According to ML-r2SCAN with hybrid band edges, the interface between amorphous Ca0.8Al0.2O1.1 and 4H-SiC (remark: a learned potential made the glass; this method failed a lab check) has a conduction band offset (CBO, the insulator relative to the semiconductor) of -0.15 eV.
According to ML-r2SCAN, a neutral missing Zn atom in NbPt2Zn [P4/mmm] (Zn-rich) has a ΔEf of 1.68 eV.
At the ML-r2SCAN+rVV10 level, LiNbO3(11−20) (lithium niobate structure) with a CuZn(110) overlayer (remark: this method failed a lab check) shows a W_sep of 0.76 J/m².
According to ML-r2SCAN+rVV10, NaGaTe2 [I-42d] has a shear modulus of 6.6 GPa.
At the ML-r2SCAN with HSE06's shift level, glassy Ag0.41Ga0.27Te0.32 (remark: a learned potential made the glass; this method failed a lab check) shows an estimated optical gap E_opt from Tauc extrapolation of 0.94 eV.
According to ML-r2SCAN+rVV10 with HSE06 band edges, a tetragonal BaAu2O4(112)/trigonal SiO2(10-10) junction has a valence band offset (film relative to the substrate) of 1.91 eV.
According to ML-r2SCAN, the largely disordered PbTi–amorphous ZrO2 interface, with 2 O/nm² at the interface (remark: a learned potential made the glass; this method failed a lab check) has an effective work function of 3.69 eV.
According to ML-r2SCAN+U, the PrCrSiGe2O9 (11-1) surface [P2] (from the bulk band edges) (remark: 4f levels left out) has an ionization potential of 6.66 eV.
According to ML-r2SCAN+rVV10, LaAgNiP2 [P3m1] has an estimated E_gap of 0.00 eV.
At the ML-optB86b-vdW level, Sr2Cd4H9N3F12 [P3m1] shows a ΔHf of -1.86 eV/atom.
At the ML-r2SCAN level, MgZrRhTe [F-43m] shows an estimated E_gap of 0.00 eV.
According to ML-r2SCAN+rVV10 with HSE06 band edges, P-3m1 Ta2C(0001) on R3m MoS2(0001) (remark: this method failed a lab check) has a barrier height ΦBn of 0.63 eV.